Surrogate-model predictions

surrogate r²SCAN+rVV10 run on Au (111)/CuInSe₂ (101) junction (remark: this method failed a lab check: work of separation) finished: work of separation = 0.88 J/m2
surrogate r²SCAN+rVV10 run on PtCoO₂ (011̄2)/PrHg (100) junction finished: work of separation = 3.5 J/m2